Rough figures, taken from calculations and perturbed at random

cubic In2O3, N on the O site beside a F_O substitution by approximate HSE06 → CBM-referenced depth of ε(+4/+3) 2.23 eV
rhombohedral LaAlO3, complex of the La vacancy and a vacant O site by approximate HSE06 → transition level below conduction band (-2/-3) 1.16 eV